Surrogate-model predictions

Q: What does ML-estimated r2SCAN+rVV10 give for Fm-3m ScB12(110) on Fd-3m ZrW2(110)?
A: The work of separation is 6.55 J m⁻².

Task: estimate the ML-estimated r2SCAN+rVV10 result for the Pa(110) (I4/mmm)/BaTiO3(100) (P4mm) interface (remark: this method failed a lab check: work of separation).
Answer: work of separation 2.99 J m⁻²

Q: What does ML-estimated r2SCAN+rVV10 give for Pm-3n Nb3Sn(110) on Fd-3m Gd2Sn2O7(110) (remark: this method failed a lab check: work of separation)?
A: The work of separation is 2.78 J m⁻².

Task: estimate the ML-estimated r2SCAN+rVV10 result for the Cr3C2(001) (Pnma)/HoTl(100) (Pm-3m) interface.
Answer: work of separation 3.7 J m⁻²

Q: What does ML-estimated r2SCAN+rVV10 give for the interface between Ce(001) and MoO2(−101) (remark: this method has passed no lab check, and failed one on pairs that react)?
A: The work of separation is 3.57 J m⁻².

Q: What does ML-estimated r2SCAN+rVV10 give for I4/mmm Gd2BiO2(001) on P63/mmc Hf(10-10)?
A: The work of separation is 2.75 J m⁻².

Task: estimate the ML-estimated r2SCAN+rVV10 result for the InTe(100) (Fm-3m)/RbLaS2(10-14) (R-3m) interface (remark: this method failed a lab check: work of separation).
Answer: work of separation 0.64 J m⁻²

Task: estimate the ML-estimated r2SCAN+rVV10 result for the GeSe(100) (Pnma)/Ho2O2Se(01-11) (P-3m1) interface.
Answer: work of separation 0.48 J m⁻²

Task: estimate the ML-estimated r2SCAN+rVV10 result for Fm-3m Co2MnGe(111) on Fm-3m Cu(111).
Answer: work of separation 3.65 J m⁻²

Task: estimate the ML-estimated r2SCAN+rVV10 result for the InS(010) (Pnnm)/Nd2O2S(0001) (P-3m1) interface.
Answer: work of separation 0.76 J m⁻²

Task: estimate the ML-estimated r2SCAN+rVV10 result for the LuPd(110) (Pm-3m)/ZrTe3(10-1) (P21/m) interface.
Answer: work of separation 1.89 J m⁻²

Task: estimate the ML-estimated r2SCAN+rVV10 result for the interface between AgMg(110) and LaOCl(001) (remark: this method failed a lab check: a work of adhesion's change between two substrates).
Answer: work of separation 0.34 J m⁻²

Task: estimate the ML-estimated r2SCAN+rVV10 result for the MoB(001) (I41/amd)/SrMg(100) (Pm-3m) interface.
Answer: work of separation 2.29 J m⁻²

Task: estimate the ML-estimated r2SCAN+rVV10 result for the Ni3S2(10-11) (R32)/Sr2Sn(001) (Pnma) interface (remark: this method failed a lab check: work of separation).
Answer: work of separation 1.32 J m⁻²

Q: What does ML-estimated r2SCAN+rVV10 give for the W2C(010) (Pbcn)/AgGaSe2(101) (I-42d) interface (remark: this method failed a lab check: work of separation)?
A: The work of separation is 2.43 J m⁻².

Q: What does ML-estimated r2SCAN+rVV10 give for the CaSnF6(01-12) (R-3)/RbErO2(0001) (R-3m) interface?
A: The work of separation is 0.43 J m⁻².